Estimates from a network trained on simulations:

With ML-r²SCAN+rVV10, we obtain for amorphous As56Te27Sn17 (remark: a learned potential made the glass) a formation energy of 0.05 eV/atom.
Calculations on melt-quenched amorphous Ca0.51Ti0.49O1.49 with ML-r²SCAN+rVV10 (remark: a learned potential made the glass) yield a formation energy of -3.36 eV/atom.
With ML-r²SCAN+rVV10, we obtain for melt-quenched amorphous silicon-carbon-hydrogen (58 at.% Si, 34 at.% C and 8 at.% H, 2.501 g/cc) (remark: a learned potential made the glass) a formation energy of 0.20 eV/atom.
Calculations on melt-quenched amorphous Hf0.5Si0.28Sr0.22O1.78 with ML-r²SCAN+rVV10 (remark: a learned potential made the glass) yield a formation energy of -3.46 eV/atom.
Calculations on melt-quenched amorphous Sn0.69Zr0.31O2 with ML-r²SCAN+rVV10 (remark: a learned potential made the glass) yield a formation energy of -2.32 eV/atom.
Calculations on amorphous W33B56Ir11 with ML-DFT (r2SCAN) (remark: a learned potential made the glass) yield a formation energy of -0.01 eV/atom.
Calculations on melt-quenched amorphous Si0.8Mg0.2O1.8 with ML-r²SCAN+rVV10 (remark: a learned potential made the glass) yield a formation energy of -2.96 eV/atom.
Calculations on amorphous Si64Co17Ti15B4 oxynitride with 50% N with ML-r²SCAN+rVV10 (remark: a learned potential made the glass) yield a formation energy of -1.86 eV/atom.
With ML-r²SCAN+rVV10, we obtain for amorphous Ta46Ga34Bi20 oxide (remark: a learned potential made the glass) a formation energy of -2.45 eV/atom.
With ML-r²SCAN+rVV10, we obtain for melt-quenched amorphous Si0.66Al0.28Ge0.06O1.86 (remark: a learned potential made the glass) a formation energy of -2.91 eV/atom.
With ML-r²SCAN+rVV10, we obtain for melt-quenched amorphous B0.69Ge0.31O1.66 (remark: a learned potential made the glass) a formation energy of -2.25 eV/atom.
Calculations on amorphous Sb34Ge3Se63 with ML-r²SCAN+rVV10 (remark: a learned potential made the glass) yield a formation energy of -0.18 eV/atom.